| Formula | Space group | System | Theory | Remark | Result |
|---|---|---|---|---|---|
| Ca4CuNi3 | No. 220 | - | ML-r2SCAN | - | estimated electronic band gap 0.0 eV |
| SiO2/HfO2 (amorphous, oxide dipole layer with Bi/U = 50/50) | - | - | ML-r2SCAN | a learned potential made the glass; this method failed a lab check; the HfO2 is largely crystalline | threshold-voltage change (ΔV_TH) -0.39 V |
| amorphous Si43Sr32Mg16La9 oxide | - | - | ML-r2SCAN | a learned potential made the glass | formation energy per atom (ΔE_f) -3.2 eV per atom |
| amorphous In66Ga21Si7W6 oxide | - | - | ML-r2SCAN | a learned potential made the glass | total dielectric constant (electronic + ionic) 15 |
| MoAl5/diamond(110) Schottky junction | - | - | ML-r2SCAN with HSE06 band edges | this method failed a lab check | n-type barrier height 4.4 eV |
| Sr3MnO5 | No. 123 | nitrogen on the oxygen site, at the defect's most favorable μ limit | ML-r2SCAN with HSE06 band edges | further charges may be stable | ΔH_f (E_F = E_VBM + E_g/2) 3.0 eV |
| tetragonal MoO2(101)/trigonal SnS2(0001) interface | - | - | ML-r2SCAN+rVV10 with HSE06 band edges | this method failed a lab check | n-type barrier height 0.3 eV |
| amorphous HfO2 with a Ta3Ru metal gate, with 2 interfacial O atoms per nm² | - | - | ML-r2SCAN | a learned potential made the glass | unrelaxed work of separation 3.4 J m⁻² |